tetragonal NaCuPO₄ (I4̄, no. 82), for T = 300 K by ML-r2SCAN => lattice heat diffusivity 1.14 mm²/s
monoclinic TcTeBr₃ (C2/c, no. 15), for T = 300 K by ML-r2SCAN+U+rVV10 => percentage contribution of four-phonon processes to the scattering of heat-carrying phonons 12.1
La35CoCu14Sb7P (I4/mcm) by ML-r2SCAN => imaginary part of the interband dielectric function at 1.5 eV 22.2
tetragonal TlBa₂LaF₈ (I4̄m2, no. 119) by ML-r2SCAN => splitting of the top two valence bands 1.595 eV
BiSI (P63mc), at 300 K by ML-r2SCAN+rVV10 => percentage contribution of four-phonon processes to the scattering of heat-carrying phonons 11.5
hexagonal Sc₃Pd₃As₂B (P6̄2m, no. 189) by ML-r2SCAN => sound velocity v_T (shear mode) 3.10 km/s
monoclinic LuOF (P2₁/c, no. 14) by ML-r2SCAN => density of states effective mass of holes 6.4 m_e
rhombohedral Sr₂CaGe₃Cl₁₂ (R3̄m, no. 166) by ML-r2SCAN => density-of-states mass of conduction electrons 1.87 m_e